Formula & Theory & Remark & Result \\
\hline
Al0.1875Ga0.8125As0.375P0.625/AlAs interface, strained to Ge (110) & ML-HSE06 + spin-orbit coupling & this method failed a lab check & Ec(AlAs) - Ec(Al0.1875Ga0.8125As0.375P0.625) -0.14 eV \\
InP0.0625As0.9375/Cd0.9375Hg0.0625S interface, strained to InP (110) & ML-HSE06 + spin-orbit coupling & this method failed a lab check & Ec(Hg0.0625Cd0.9375S) - Ec(InAs0.9375P0.0625) 0.09 eV \\
In0.5625Al0.4375As0.875Sb0.125/In0.1875Al0.8125Sb on In0.375Al0.625Sb(001) & ML-HSE06 + spin-orbit coupling & this method failed a lab check & Ec(In0.1875Al0.8125Sb) - Ec(In0.5625Al0.4375As0.875Sb0.125) 1.05 eV \\
GaAs/AlSb0.5As0.5 interface, strained to InP (110) & ML-HSE06 + spin-orbit coupling & this method failed a lab check & Ec(AlAs0.5Sb0.5) - Ec(GaAs) 0.75 eV \\